ML estimates for possibly hypothetical materials.

We ran an ML model of a dielectric-dependent hybrid + spin-orbit coupling on SrSn0.5Ti0.5O3/NaSbO3 on K0.5Ag0.5TaO3(001) (remark: this method failed a lab check) and found that its hole barrier from the first layer into the second is 0.4 eV.

When Sn₃PdSc₂ (Pmmn) is calculated with ML-r2SCAN meta-GGA, the predicted band gap is 0.0 eV.

We ran ML-r2SCAN meta-GGA on Bi6RuO12 (R-3) and found that its plasma frequency is 1.2 eV.

We ran ML-r2SCAN meta-GGA on the (101) CaEr₆As₂Pd₇Au₃ surface (I4/mmm) and found that its surface energy is 1.2 J/m2.

When Nb on Ti's site in TiO2 (P21/c) (in the growth that favours it most) is calculated with ML-r²SCAN with HSE06 band edges (remark: further charges may be stable), the formation energy with Fermi level in mid gap is -0.1 eV.

When Pt₂PdCa₅ (I4/mcm) is calculated with ML-r2SCAN meta-GGA, the plasma frequency is 2.5 eV.

When Ni₂Y₅Si₃ (P2₁/m) is calculated with ML-r2SCAN meta-GGA, the formation energy is -0.7 eV/atom.

When C₁₀H₁₄CoN₈O₂ (P-1) is calculated with ML-r²SCAN+rVV10, the hole mass is 19 m_e.